Estimated by a model fitted to DFT

Crystal, System, Theory, Remark, Result
4H-SiC, nearest-neighbor pair of interstitial potassium and a sulfur atom occupying a carbon site, surrogate HSE06, -, association energy for S_C(0) + K_i(+1) → S_C–K_i(+1) 0.4 eV
α-quartz SiO2, Ge-on-Si substitution paired with interstitial Si at nearest-neighbour distance, surrogate HSE06, -, neutral complex dissociation energy 1.5 eV
monoclinic ZrO2, nearest-neighbour configuration of one Fe atom in an interstitial position and the C_O substitutional defect, estimated HSE06, shallow levels aren't counted, E(+4/+2) − E_VBM 2.51 eV
sapphire (Al2O3), Hf_Al substitution next to Sn on the Al site, ML-HSE06, shallow levels aren't counted, -1/-2 ionization level above the VBM 7.46 eV
monoclinic HfO2, sodium substituting for hafnium paired with niobium on the hafnium site, ML-HSE06, -, neutral binding energy 3.31 eV